Properties predicted by machine learning for known or invented materials (not calculations)

| formula | symmetry | case | functional | remark | result |
|---|---|---|---|---|---|
| AlPSb (75% Sb)/GaAsSb (81.25% Sb) heterostructure on AlSb(001) | - | - | ML-HSE06 + spin-orbit coupling | this method failed a lab check | conduction band discontinuity ΔE$_{c}$ (positive if higher in the second layer) -0.38 eV |
| largely disordered IrPb on a HfO$_{2}$ substrate | - | - | ML-r2SCAN | a learned potential made the glass; this method failed a lab check | gate electrode EWF 4.30 eV |
| ScMnGe2 | Pbam | - | ML-PBEsol | - | predicted energy band gap 0.00 eV |
| RaIn$_{2}$S$_{4}$ | P2$_{1}$/c, No. 14 | Ra and In on each other's sites, charge: 0 | ML-r2SCAN | - | E$_{f}$ (close antisite pair) 2.08 eV |
| Ta$_{3}$Re on a HfO$_{2}$ substrate | - | - | ML-r2SCAN | a learned potential made the glass; this method failed a lab check | gate electrode EWF 3.76 eV |
| NaSi$_{4}$As$_{5}$(10$\bar{2}$) | P2$_{1}$/m, No. 11 | - | ML-RPBE | - | E$_{ad}$ of H using RPBE 0.07 eV |
| TcNi$_{9}$Zn$_{2}$ | P4/mmm, No. 123 | - | ML-r2SCAN | - | intraband plasma frequency 3.11 eV |
| AgCuCdSiS4 | I-4 | Al on Si's site | ML-DD-RSH-CAM | further charges may be stable | acceptor level (0/−1) above E$_{v}$ 0.80 eV |
| Lu$_{2}$AgCuO$_{4}$ | P$\bar{6}$m2, No. 187 | - | ML-PBEsol | - | shear modulus 31.8 GPa |
| PbTiO$_{3}$ (lead titanate) | R$\bar{3}$, No. 148 | - | ML-r²SCANh | - | electronic dielectric constant 4.80 |
| La$_{2}$Cu$_{2}$Ag | P4/mbm, No. 127 | - | ML-r2SCAN | - | bulk modulus 61 GPa |
| NaV$_{4}$GaNi$_{2}$P$_{7}$ | P$\bar{3}$m1, No. 164 | - | ML-r2SCAN | - | enthalpy of formation -0.67 eV per atom |
| monolayer α-In$_{2}$Se$_{3}$ (octahedral In down) in contact with Pd(111) | - | - | ML-r²SCAN+rVV10 with HSE06 band edges | this method failed a lab check | E$_{c}$ − E$_{F}$ at the interface -0.20 eV |
| monolayer MoSe$_{2}$ in contact with In(101) | - | - | ML-r²SCAN+rVV10 with HSE06 band edges | this method failed a lab check | E$_{c}$ − E$_{F}$ at the interface 0.41 eV |
| LaAgOS (lanthanum silver oxysulfide) | Pcca, No. 54 | - | ML-r2SCAN | - | electronic dielectric constant 6.11 |
| Si0.375Ge0.625/Si0.5Ge0.5 on Ge(110) | - | - | ML-HSE06 + spin-orbit coupling | this method failed a lab check | valence band discontinuity ΔE$_{v}$ (positive if higher in the first layer) 0.08 eV |